Surrogate-model predictions

Formula  Space group  Case  Functional  Remark  Result
bixbyite In2O3  Ia-3  Be_In substitution beside a Be_In substitution  ML-estimated HSE06  -  binding energy at E_F = mid-gap 0.64 eV
diamond-cubic Ge  -  As on the Ge sublattice directly beside one Te atom in place of a host Ge atom  ML-HSE06  -  binding energy for all-neutral constituents 0.29 eV
α-quartz SiO2  -  interstitial Cu next to interstitial Na  surrogate HSE06  -  stabilization energy of the pair in Cu_i(-1) + Na_i(-1) → Cu_i–Na_i(-2) -0.01 eV
wurtzite BeO  -  Lu atom occupying a Be site paired with Te substituting for O  surrogate HSE06  -  binding energy (Fermi level at the conduction band's bottom) 1.81 eV
silicon  -  In on the Si site paired with substitutional Zn on the Si sublattice  ML-HSE06  shallow levels aren't counted  thermodynamic 0/-1 level above the valence band 0.51 eV
rutile GeO2  -  Sc at a site normally held by Ge as a nearest neighbour of Ti substituting for Ge  surrogate HSE06  -  binding energy (positive if they attract) (between neutral defects) 0.19 eV
ZrO2  P42/nmc  interstitial Pt with charge 0, tetragonal  ML-predicted r2SCAN  -  long-range migration barrier 1.32 eV
rhombohedral LaAlO3  -  Fe on La's site next to Sr on La's site  ML-HSE06  -  association energy for Fe_La(-1) + Sr_La(-1) → Fe_La–Sr_La(-2) -0.02 eV
Hf0.5Zr0.5O2 in hafnia's polar orthorhombic form, with Hf and Zr in alternate (001) planes  -  B_Zr substitutional defect paired with In substituting for Zr at nearest-neighbour distance  ML-HSE06  shallow levels aren't counted  transition level below conduction band (0/-2) 4.19 eV
zinc-blende GaAs  -  B on Ga's site next to Fe on Ga's site  ML-HSE06  -  neutral complex dissociation energy 0.02 eV
orthorhombic Si2N2O  -  substitutional Sn on the Si site and substitutional W on the Si site side by side  ML-HSE06  -  binding energy of the neutral pair 0.3 eV
bixbyite Y2O3  -  nearest-neighbour configuration of the O monovacancy and Zn on the Y sublattice  estimated HSE06  -  binding energy in the neutral charge state 4.13 eV
zircon (ZrSiO4)  -  nearest-neighbour pair of the Ga-on-O substitution and the Fe-on-Zr substitution  surrogate HSE06  shallow levels aren't counted  transition level above valence band (+4/+2) 1.78 eV
Al2O3  -  As_O with a neighbouring V_O in charge state +1, θ-phase  ML-HSE06  -  migration barrier 2.7 eV
hafnon, HfSiO4  -  C on Hf's site next to Sr on Si's site  ML-predicted HSE06  shallow levels aren't counted  transition level for +3/+2 relative to the VBM 0.09 eV
HfO2  Pca21  nearest-neighbor pair of a vacancy on the oxygen site and substitutional tellurium on the oxygen sublattice  surrogate HSE06  -  pair binding energy (Te_O(+4) + v_O(+2) → Te_O–v_O(+6)) -0.17 eV